| crystal | symmetry | method | result |
|---|---|---|---|
| tetragonal Ba2Sr4Ca9Al3Pt12 | P-4m2, No. 115 | ML-DFT-r2SCAN | plasma energy 2.49 eV |
| monoclinic V2Pd8Ga | Pm, No. 6 | ML-DFT-r2SCAN | plasma energy 2.22 eV |
| YMgIn2 | I4/mmm | ML-DFT-r2SCAN | plasma energy 4.64 eV |
| orthorhombic CrCo2Cu | Amm2, No. 38 | ML-DFT-r2SCAN | plasma energy 3.34 eV |
| orthorhombic Dy2InSe | Cmcm, No. 63 | ML-DFT-r2SCAN | plasma energy 3.19 eV |
| orthorhombic BaPd3In | Imma, No. 74 | ML-DFT-r2SCAN | plasma energy 3.31 eV |
| Ca3VZn11Au3 | Pmma | ML-DFT-r2SCAN | plasma energy 3.13 eV |
| tetragonal BaIr2GaAl | P4/nmm, No. 129 | ML-r2SCAN+rVV10 | plasma energy 3.36 eV |
| W2MoReC4 | Amm2 | ML-DFT-r2SCAN | plasma energy 3.79 eV |
| orthorhombic Ca2LuInRu2 | Pnma, No. 62 | ML-DFT-r2SCAN | plasma energy 2.66 eV |
| TbMg4Al8 | I4/mmm | ML-DFT-r2SCAN | plasma energy 5.15 eV |
| orthorhombic Y4AgS2 | Cmcm, No. 63 | ML-DFT-r2SCAN | r2SCAN plasma frequency 2.40 eV |